Machine-learning estimates, not calculations

Q: What does ML-predicted HSE06 give for the W_{Ga}-Be_{Ga} complex in β-gallium oxide [C2/m, No. 12]?
A: The binding energy Eb (energy cost of separating the pair) for Fermi level at the host's own trapped hole's level is 0.15 eV.